Estimated by a model fitted to DFT

compound & theory & remark & interfacial work of separation [J m⁻²] \\
\hline
Ag(001) bonded to β-gallia-structured Ga$_2$O$_3$(010) & surrogate r²SCAN+rVV10 & this method failed a lab check: a work of adhesion's change between two substrates & 1.3 \\
cubic Ir(100)/tetragonal Zr$_3$Ge(100) & surrogate r²SCAN+rVV10 & - & 5.6 \\
tetragonal TiAlN$_2$(001) [rock salt (100)]/cubic AlAs(100) & surrogate r²SCAN+rVV10 & this method failed a lab check: work of separation & 1.9 \\
Mg(0001) bonded to LiNbO$_3$(11$\bar{2}$0) & surrogate r²SCAN+rVV10 & this method failed a lab check: a work of adhesion's change between two substrates & 1.1 \\